Surrogate-model predictions

strontium(001)/potassium tantalate (110) stack / ML-r²SCAN+rVV10 (remark: this method failed a lab check: a work of adhesion's change between two substrates) / work of separation: 1.1 J/m²
film of gallium(001) on lithium peroxide (10-10) / ML-r²SCAN+rVV10 (remark: this method failed a lab check: work of separation) / work of separation: 0.5 J/m²
film of HoTl(111) on zirconium dodecaboride (111) / ML-r²SCAN+rVV10 / work of separation: 3.7 J/m²
barium(110)/Zr-ended zirconium tin carbide (0001) stack / ML-r²SCAN+rVV10 (remark: this method has passed no lab check, and failed one on pairs that react) / work of separation: 1.6 J/m²
film of Pd7Se4(010) on NdZn(100) / ML-r²SCAN+rVV10 / work of separation: 3.3 J/m²
film of pentavanadium trisilicide (100) on Ba2ZnN2(001) / ML-r²SCAN+rVV10 (remark: this method failed a lab check: work of separation) / work of separation: 2.3 J/m²
film of dinickel silicide (101) on lead selenide (111) / ML-r²SCAN+rVV10 (remark: this method failed a lab check: work of separation) / work of separation: 1.3 J/m²
film of Ti2AlN(0001) on vanadium nitride (100) / ML-r²SCAN+rVV10 / work of separation: 4.4 J/m²
P63/mmc Hf2S(10-10) on P21/m TaSe3(10-1) / ML-r²SCAN+rVV10 / work of separation: 1.9 J/m²
Cmc21 Ge2ON2(110) on C2/c BiO2(100) / ML-r²SCAN+rVV10 / work of separation: 1.8 J/m²
film of niobium ditelluride (20-1) on rubidium trisulfide (110) / ML-r²SCAN+rVV10 (remark: this method failed a lab check: work of separation) / work of separation: 0.3 J/m²
film of titanium nitride (100) on LaRh(010) / ML-r²SCAN+rVV10 / work of separation: 1.2 J/m²
P213 RuSi(110) on P42/mnm SnO2(100) / ML-r²SCAN+rVV10 / work of separation: 2.2 J/m²
film of gold(110) on titanium cobalt antimonide (110) / ML-r²SCAN+rVV10 (remark: this method failed a lab check: work of separation) / work of separation: 2.7 J/m²
film of calcium molybdate (001) on c-BN(100) / ML-r²SCAN+rVV10 / work of separation: 2.8 J/m²
rhodium(001)/tungsten trioxide (−101) stack / ML-r²SCAN+rVV10 (remark: this method failed a lab check: a work of adhesion's change between two substrates) / work of separation: 1 J/m²
film of tantalum hemicarbide (01-11) on holmium(10-11) / ML-r²SCAN+rVV10 / work of separation: 3.1 J/m²
film of iron(II,III) oxide (100) on ruthenium aluminide (100) / ML-r²SCAN+rVV10 / work of separation: 4.3 J/m²
film of dicobalt boride (110) on NbIr(100) / ML-r²SCAN+rVV10 / work of separation: 5 J/m²
Na(110) on AlF3(01−12) (rhombohedral trifluoride structure) / ML-r²SCAN+rVV10 (remark: this method failed a lab check: a work of adhesion's change between two substrates) / work of separation: 0.7 J/m²
film of ThRh3(100) on palladium(110) / ML-r²SCAN+rVV10 / work of separation: 4.2 J/m²
film of cubic cadmium selenide (110) on cubic carbon(100) / ML-r²SCAN+rVV10 / work of separation: 2 J/m²
film of tetragonal barium titanate (110) on praseodymium oxybromide (001) / ML-r²SCAN+rVV10 / work of separation: 0.5 J/m²
film of bcc tungsten(110) on manganese(II) fluoride (100) / ML-r²SCAN+rVV10 (remark: this method failed a lab check: work of separation) / work of separation: 1.5 J/m²
film of AgLaOS(001) on bismuth oxyiodide (001) / ML-r²SCAN+rVV10 / work of separation: 0.7 J/m²
Be(0001) on BaF2(111) (fluorite structure) / ML-r²SCAN+rVV10 (remark: this method failed a lab check: a work of adhesion's change between two substrates) / work of separation: 0.6 J/m²
I4/mmm K2HgO2(001) on I4mm BaSrTi2O6(110) [perovskite (100)] / ML-r²SCAN+rVV10 / work of separation: 1.9 J/m²
film of lithium(111) on nickel monoboride (010) / ML-r²SCAN+rVV10 / work of separation: 2.3 J/m²
film of ZrIr3(110) on SiGe(110) / ML-r²SCAN+rVV10 (remark: this method failed a lab check: work of separation) / work of separation: 4.9 J/m²
F-43m GaAs(111)B on I4/mmm La2O2Te(101) / ML-r²SCAN+rVV10 / work of separation: 1.1 J/m²
film of Y5Ge3(0001) on magnesium tetraboride (100) / ML-r²SCAN+rVV10 (remark: this method failed a lab check: work of separation) / work of separation: 2.2 J/m²
film of SrAg5(11-21) on thorium mononitride (100) / ML-r²SCAN+rVV10 / work of separation: 1.7 J/m²